According to ML-r2SCAN meta-GGA, Ga$_3$In (Cmcm) has a ħω_p of 7.96 eV. According to ML-r2SCAN meta-GGA, Pt$_5$FeMn$_2$ (R3m) has a ħω_p of 3.66 eV. According to ML-r2SCAN meta-GGA, PdBi$_5$Co$_3$Ti$_6$ (Ibam) has a ħω_p of 1.57 eV. At the ML-r2SCAN meta-GGA level, Zn$_4$Rh$_3$PdLa$_2$ (P$\bar{4}$m2) shows a ħω_p of 3.53 eV. According to ML-r2SCAN meta-GGA, Zn$_3$Pd$_9$B (P$\bar{3}$m1) has a ħω_p of 4.18 eV. According to ML-r2SCAN meta-GGA, Y5Cu (P4/mmm) has a ħω_p of 2.49 eV. According to ML-r2SCAN meta-GGA, Rh$_3$Ta$_4$ (P6/mmm) has a ħω_p of 4.55 eV. According to ML-r2SCAN+rVV10, from the Fermi surface, Nb$_2$Zr$_4$Hf$_9$Si$_{12}$ (F$\bar{4}$3m) has a direction-averaged plasma frequency of 1.92 eV. According to ML-r2SCAN meta-GGA, La14ZrAlCo6Cu4 (I-4m2) has a ħω_p of 1.85 eV. According to ML-r2SCAN meta-GGA, ZnZr$_5$ (Cm) has a ħω_p of 2.70 eV. At the ML-r2SCAN meta-GGA level, Sn$_3$Ta$_2$Hf (P6/mmm) shows a ħω_p of 3.38 eV. According to ML-r2SCAN+rVV10, from the Fermi surface, Bi$_2$Cu$_4$O (P1) has a direction-averaged plasma frequency of 3.08 eV. At the ML-r2SCAN meta-GGA level, DyAl$_2$InGe$_2$Ir (Cmm2) shows a ħω_p of 3.76 eV. At the ML-r2SCAN meta-GGA level, ZrZn$_3$Ca$_2$ (Pmm2) shows a ħω_p of 3.36 eV. According to ML-r2SCAN meta-GGA, SnAuCu (C2/m) has a ħω_p of 6.67 eV. At the ML-r2SCAN meta-GGA level, SrMgAg2Zn2 (P-3m1) shows a ħω_p of 6.01 eV. According to ML-r2SCAN meta-GGA, PdGeRuRh (F$\bar{4}$3m) has a ħω_p of 4.80 eV. At the ML-r2SCAN meta-GGA level, La$_3$Er$_2$Ga$_2$Si$_3$Pt$_{11}$ (P$\bar{1}$) shows a ħω_p of 2.83 eV. At the ML-r2SCAN meta-GGA level, In$_3$RuMgLa (Pmma) shows a ħω_p of 3.28 eV. At the ML-r2SCAN+rVV10 level, Pb (I41/amd) shows a ħω_p of 8.42 eV. According to ML-r2SCAN meta-GGA, Ni2GaAl3 (P-4m2) has a ħω_p of 7.59 eV. At the ML-r2SCAN meta-GGA level, BaB$_2$C$_4$ (Ama2) shows a ħω_p of 2.54 eV. At the ML-r2SCAN meta-GGA level, Sc2Pd (Cmcm) shows a ħω_p of 3.19 eV. At the ML-r2SCAN+rVV10 level, VZrTe$_4$ (P2/m) shows a ħω_p of 2.37 eV. According to ML-r2SCAN meta-GGA, MnZn12 (I4/mmm) has a ħω_p of 5.12 eV. At the ML-r2SCAN+rVV10 level, Bi$_3$Ba$_6$O$_2$ (I4/mmm) shows a ħω_p of 1.67 eV. According to ML-r2SCAN meta-GGA, MgNb2Ni9 (P4/mmm) has a ħω_p of 2.03 eV. At the ML-r2SCAN meta-GGA level, Ca3CuNiIr16Au3 (C2/m) shows a ħω_p of 3.00 eV. According to ML-r2SCAN meta-GGA, Sr$_2$NbMo$_3$ (P3m1) has a ħω_p of 3.44 eV. According to ML-r2SCAN meta-GGA, Au$_5$Ag$_2$Mn (I4/mmm) has a ħω_p of 6.02 eV. At the ML-r2SCAN meta-GGA level, Al$_9$Ni$_3$Ba$_2$ (C2/c) shows a ħω_p of 2.63 eV. According to ML-r2SCAN meta-GGA, RhPt$_2$NiY$_2$Ca$_2$ (P4mm) has a ħω_p of 4.16 eV.